Rough figures, taken from calculations and perturbed at random.

Based on approximate hybrid DFT (HSE06), the ΔE (substituting for In in In0.5Ga0.5As atomic layer 2, relative to the main interface site) for tin substituted for gallium or indium at the interface between In0.5Ga0.5As and the InP(001) substrate (sheet concentration of 1.43×10¹⁴ atoms/cm²) is estimated at about 0.0 eV.
Estimated E_rel (Ga site, In0.5Ga0.5P interior, main interface site = 0) for scandium substituted for gallium or indium at the interface between In0.5Ga0.5P and the GaAs(001) substrate (sheet concentration of 1.56×10¹⁴ atoms/cm²) (approximate DFT (r2SCAN)): -0.14 eV.
Result for N in place of Ge or Si at the interface of Ge on Si(001) (1.69×10¹⁴ per cm²) (remark: another sort of site lies lower), approximate DFT (r2SCAN) level, energy of the substitutional solute in the first atomic layer on the Si side, relative to the primary interface site: about 0.30 eV.
Next is substitutional Sc on the Al, Ga or In site at the In0.5Al0.5As/In0.5Ga0.5As(001) heterointerface (sheet concentration of 1.44×10¹⁴ atoms/cm²), where approximate DFT (r2SCAN) puts the ΔE (substituting for Ga in In0.5Ga0.5As atomic layer 2, relative to the main interface site) at 0.0 eV.
For Fe in place of Al, Ga or In at the interface of In0.5Al0.5P on In0.5Ga0.5P(001) (1.55×10¹⁴ per cm²), the approximate hybrid DFT (HSE06) E_rel (Ga site, In0.5Ga0.5P interior, main interface site = 0) is about 0.0 eV.
The short answer is that the approximate DFT (r2SCAN) interstitial energy in the Si0.5Ge0.5 interior with respect to the main interface site for interstitial Na at the Si0.5Ge0.5/Si(001) interface (sheet concentration of 1.69×10¹⁴ atoms/cm²) (remark: the alloy is an ordered stand-in) is 0.0 eV.
The approximate DFT (r2SCAN) prediction for the energy difference, interfacial interstitial minus principal interface site of interstitial Cu at the Si0.5Ge0.5/Si(110) interface (sheet concentration of 1.19×10¹⁴ atoms/cm²) (remark: the alloy is an ordered stand-in) is about -0.06 eV.
When Na as an interstitial at the interface of Si0.5Ge0.5 on Si(110) (1.19×10¹⁴ per cm²) (remark: the alloy is an ordered stand-in) is treated with approximate hybrid DFT (HSE06), the interstitial energy in the Si0.5Ge0.5 interior with respect to the main interface site is about 0.00 eV.
Property: relative energy ΔE at the substitutional P site in the third atomic layer of In0.5Ga0.5P (main interface site taken as zero); system: Te substituting for P at the In0.5Al0.5P/In0.5Ga0.5P(001) heterointerface (sheet concentration of 1.55×10¹⁴ atoms/cm²); approximate hybrid DFT (HSE06) value: about 0.0 eV.
For P substituting for As at the AlAs/GaAs(001) heterointerface (sheet concentration of 1.56×10¹⁴ atoms/cm²), we find the approximate hybrid DFT (HSE06) E_rel (As site, GaAs interior, main interface site = 0) to be 0.1 eV.
Result for a substitutional As impurity (Ge or Si site) at the Si0.75Ge0.25-on-Si(110) interface (sheet concentration of 1.19×10¹⁴ atoms/cm²) (remark: the alloy is an ordered stand-in), approximate DFT (r2SCAN) level, ΔE (substituting for Ge in Si0.75Ge0.25 atomic layer 2, relative to the main interface site): 0.0 eV.
